Estimated by a model fitted to DFT

ML-predicted r²SCAN+rVV10 run on Re(10-11) grown on LaPb3(110) finished: work of separation = 2.52 J/m²